Estimates, from a fitted model

For each compound: ML-estimated E_g [eV]; ML-estimated bulk modulus [GPa]
Ag₂TlNdO₃ | 2.34 68
GdAg3Br6 | 2.89 23.8
Fm-3m Rb2TeBr3Cl3 | 2.13 15.5
MoS₁.₂₈Se₀.₇₂ | 1.80 52
Rb₂FeGe₃Te₇.₈₄Se₀.₁₆ | 0.89 17.7
GaBi₀.₂₉As₀.₇₁ | 0.41 70
Ag₂Ti₂S₁₁Si₂ | 1.33 38.3
Cu₁₀.₈₅Pd₀.₁₅As₆O₂₆ | 2.57 64
CoCr₁.₀₆In₀.₉₄O₄ | 2.52 189
HoH₁₅N₅F₃ | 6.35 20.9
MgAl3Fe3O10 | 2.27 199
FeF₀.₀₅Cl₂.₉₅ | 2.21 17.8
Ag₂Li₂TiTe₄ | 1.14 25.0
BiLiSe₂ | 0.21 40.4
CsAl₀.₇₄In₀.₂₆Te₂ | 2.20 14.1
KBaB3S6 | 3.41 18.7